Properties predicted by machine learning for possibly hypothetical materials.

With ML-DFT (r2SCAN), we obtain for a BaZn gate on Al2O3 (remark: a learned potential made the glass; this method failed a lab check) an effective work function of 3.26 eV.
With ML-DFT (r2SCAN), we obtain for largely disordered AlHf on amorphous ZrO2 with 7 O/nm² between them (remark: a learned potential made the glass; this method failed a lab check) an effective work function of 3.55 eV.